Estimates, from a fitted model

For each compound: ML-estimated enthalpy of formation [eV per atom]; ML-estimated heat conductivity [W/(m K)]
Mg3Ag2 = -0.15 89
Pt₀.₉Ni₀.₁ClO₀.₄₃ = -0.49 2.81
SmSBr = -2.3 1.28
Au₂Se₃ = 0.00 1.28
V₂Si₅ = -0.35 16.3
TbVS3 = -1.7 1.72
PdLa₃O = -1.6 15.7
Ni₂As = -0.29 13.7